Ni2In on Ge(001) was studied in ML-r2SCAN, where its specific interface energy γi equals 0.09 J/m². amorphous Fe53Ba30Hf17 oxide was studied in ML-r²SCAN with HSE06's shift (remark: a learned potential made the glass; this method failed a lab check), where its estimated optical band gap (Tauc) equals 4.33 eV. the Rh3Cd2P(111) surface in P4132, No. 213 was studied in ML-r2SCAN, where its work function φ equals 4.42 eV. Within ML-r²SCAN with HSE06 band edges, a substitutional F impurity at the O site in A-type dysprosium(III) oxide (remark: further charges may be stable; 4f levels left out) is found to have a trap level Et − Ev (0/1−) of 5.47 eV. Within ML-HSE06 + SOC, Ge/In0.1875Ga0.8125Sb on Si(001) (remark: this method failed a lab check) is found to have a conduction band lineup (second layer measured from the first layer) of -0.16 eV. the interface of In0.1875Al0.125Ga0.6875N with Mg0.25Cd0.0625Zn0.6875O, (10−10) orientation, at the in-plane lattice constant of ZnO was studied in ML-HSE06 + SOC (remark: this method failed a lab check), where its valence band lineup (first layer measured from the second layer) equals 0.20 eV. Within ML-r²SCAN with HSE06's shift, amorphous Se48Ge34Te18 (remark: a learned potential made the glass; this method failed a lab check) is found to have an estimated optical band gap (Tauc) of 1.04 eV. Within ML-r²SCAN+rVV10 with HSE06 band edges, Hf(10-10) (P63/mmc) on BaSe3(001) (P-421m) (remark: this method failed a lab check) is found to have a Schottky barrier height for electrons of 0.44 eV. Within ML-r2SCAN, K3Lu6Cu3Bi2O15 in P-1, No. 2 is found to have a hole eff. mass of 5.1 m_0. Within ML-r²SCAN+rVV10 with HSE06 band edges, I4/mmm In(101) on Fm-3m LiCl(100) (remark: this method failed a lab check) is found to have a Schottky barrier height for electrons of 3.63 eV. Within ML-r²SCAN+rVV10 with HSE06 band edges, the ML GaS/Sn(100) interface (remark: this method failed a lab check) is found to have a Schottky barrier height for electrons of 0.67 eV. Within ML-r²SCAN+rVV10, amorphous Co77Si23 at 2.525 g/cm³ (remark: a learned potential made the glass) is found to have a Young's modulus of 214 GPa.